formula & method & remark & electron barrier [eV] \\
\hline
monolayer PtS$_{2}$ contacted by Ru(0001) & ML-r²SCAN+rVV10 with HSE06 band edges & this method failed a lab check & 1.26 \\
monolayer WSSe (Se side down) contacted by TiN(100) & ML-r²SCAN+rVV10 with HSE06 band edges & this method failed a lab check & 0.27 \\
monolayer MoTe2 on Ag(100) & ML-r²SCAN+rVV10 with HSE06 band edges & this method failed a lab check & 0.47 \\
monolayer MoTe$_{2}$ contacted by Ti(11$\bar{2}$0) & ML-r²SCAN+rVV10 with HSE06 band edges & this method failed a lab check & 0.82 \\
monolayer WSi2N4 on TaN(100) & ML-r²SCAN+rVV10 with HSE06 band edges & this method failed a lab check & 0.09 \\
monolayer GaS on Bi(01-12) & ML-r²SCAN+rVV10 with HSE06 band edges & this method failed a lab check & 0.62 \\
monolayer WSi2N4 on Ti2CCl2 & ML-r²SCAN+rVV10 with HSE06 band edges & this method failed a lab check & 2.00 \\
monolayer ZrNCl contacted by HfTe$_{2}$ & ML-r²SCAN+rVV10 with HSE06 band edges & this method failed a lab check & 0.32 \\
monolayer GeSe contacted by Ru(10$\bar{1}$1) & ML-r²SCAN+rVV10 with HSE06 band edges & this method failed a lab check & 0.75 \\
monolayer WSSe (Se side down) contacted by Rh(100) & ML-r²SCAN+rVV10 with HSE06 band edges & this method failed a lab check & 1.11 \\
monolayer MoSSe (Se side down) contacted by Zr(0001) & ML-r²SCAN+rVV10 with HSE06 band edges & this method failed a lab check & 0.74 \\
monolayer MoSe$_{2}$ contacted by Ag(100) & ML-r²SCAN+rVV10 with HSE06 band edges & this method failed a lab check & 0.53 \\
monolayer SnS on Re(0001) & ML-r²SCAN+rVV10 with HSE06 band edges & this method failed a lab check & 0.91 \\
monolayer WSe2 on Ru(0001) & ML-r²SCAN+rVV10 with HSE06 band edges & this method failed a lab check & 0.84 \\
monolayer SnS contacted by Ti(11$\bar{2}$0) & ML-r²SCAN+rVV10 with HSE06 band edges & this method failed a lab check & 0.88 \\
monolayer SnS contacted by TaC(100) & ML-r²SCAN+rVV10 with HSE06 band edges & this method failed a lab check & 0.54 \\